Values estimated by a neural network for known or invented materials (not simulated directly)

tetragonal Mg2Zn10Bi3 (space group No. 129) was studied in ML-r2SCAN meta-GGA, where its unscreened plasma energy of free electrons equals 5.42 eV. Within ML-r2SCAN meta-GGA, tetragonal Mn2BiO2 (space group No. 139) is found to have a unscreened plasma energy of free electrons of 4.98 eV. Within ML-r2SCAN meta-GGA, tetragonal Mg5GaSi2 (space group No. 140) is found to have a unscreened plasma energy of free electrons of 4.33 eV. tetragonal Mg3Co2Ni (space group No. 123) was studied in ML-r2SCAN meta-GGA, where its unscreened plasma energy of free electrons equals 4.09 eV. Within ML-r2SCAN meta-GGA, trigonal MgCu2Ag (space group No. 156) is found to have a unscreened plasma energy of free electrons of 7.88 eV. orthorhombic ordered CoSb0.5As0.5 (space group No. 38) was studied in ML-r2SCAN meta-GGA, where its unscreened plasma energy of free electrons equals 3.32 eV. Within ML-r2SCAN meta-GGA, monoclinic LaMg3Ni (space group No. 11) is found to have a unscreened plasma energy of free electrons of 3.20 eV. ScAlSn2 (space group I4/mmm) was studied in ML-r2SCAN meta-GGA, where its unscreened plasma energy of free electrons equals 4.77 eV. Within ML-r2SCAN meta-GGA, orthorhombic Mg3PdZn2 (space group No. 65) is found to have a unscreened plasma energy of free electrons of 7.19 eV. Within ML-r2SCAN meta-GGA, hexagonal Sc6IrAs2 (space group No. 189) is found to have a unscreened plasma energy of free electrons of 1.93 eV. Within ML-r2SCAN meta-GGA, HfPd2Al5 (space group I4/mmm) is found to have a unscreened plasma energy of free electrons of 4.24 eV. Within ML-r2SCAN meta-GGA, tetragonal HfIr2Mn2B (space group No. 123) is found to have a unscreened plasma energy of free electrons of 2.98 eV. tetragonal PtCu5Au2 (space group No. 139) was studied in ML-r2SCAN meta-GGA, where its unscreened plasma energy of free electrons equals 6.68 eV. SnPt7Rh10 (space group Pm-3m) was studied in ML-r2SCAN meta-GGA, where its unscreened plasma energy of free electrons equals 5.83 eV. tetragonal Sc2TiIr3 (space group No. 123) was studied in ML-r2SCAN meta-GGA, where its unscreened plasma energy of free electrons equals 4.67 eV. Within ML-r2SCAN meta-GGA, Ag2MgPt9 (space group Fd-3m) is found to have a unscreened plasma energy of free electrons of 5.40 eV. trigonal Li3ThPd2 (space group No. 164) was studied in ML-r2SCAN meta-GGA, where its unscreened plasma energy of free electrons equals 3.55 eV. Within ML-r2SCAN meta-GGA, monoclinic Mn12Fe10Ni8N5 (space group No. 12) is found to have a unscreened plasma energy of free electrons of 1.98 eV. Ta5NbV2Zn4W16 (space group P-3m1) was studied in ML-r2SCAN meta-GGA, where its unscreened plasma energy of free electrons equals 3.73 eV. Hf11Al2Zn2In10Mo (space group C2) was studied in ML-r2SCAN meta-GGA, where its unscreened plasma energy of free electrons equals 2.21 eV. Within ML-r2SCAN meta-GGA, orthorhombic La6Pt5Ga (space group No. 71) is found to have a unscreened plasma energy of free electrons of 3.76 eV. rhombohedral AcThNiPd15Pt (space group No. 166) was studied in ML-r2SCAN meta-GGA, where its unscreened plasma energy of free electrons equals 2.67 eV. tetragonal EuRu2Ge2 (space group No. 139) was studied in ML-r2SCAN meta-GGA, where its unscreened plasma energy of free electrons equals 3.22 eV. Within ML-r2SCAN meta-GGA, tetragonal Ba2Al5Si3 (space group No. 99) is found to have a unscreened plasma energy of free electrons of 3.97 eV.